# Predictions of a model fitted to DFT

When Sr2NaF6 (space group P2_1/c, monoclinic) is calculated with ML-r²SCAN+U, the estimated hydrostatic deformation potential of the gap (dE_g/dlnV) is 0.16 eV. We ran ML-DFT (r2SCAN) on LiCuCaSe3 (space group Cc, monoclinic) and found that its estimated hydrostatic deformation potential of the gap (dE_g/dlnV) is 1.27 eV. We ran ML-DFT (r2SCAN) on CaAgTeCl (space group P4/nmm, tetragonal) and found that its estimated hydrostatic deformation potential of the gap (dE_g/dlnV) is -3.14 eV. When LiMgIrO4 (space group Imma, orthorhombic) is calculated with ML-r²SCAN+U, the estimated hydrostatic deformation potential of the gap (dE_g/dlnV) is 0.73 eV.